Estimated by a model fitted to DFT

When B2 YbIn (111) with a MgCu2-type HfMo$_2$ (111) overlayer is calculated with ML-estimated r2SCAN+rVV10, the work of separation is 3.95 J/m². When Ni (001) on TaN-terminated TaN (0001) (ε-TaN type) is calculated with ML-estimated r2SCAN+rVV10 (remark: this method has passed no lab check, and failed one on pairs that react), the work of separation is 3.06 J/m².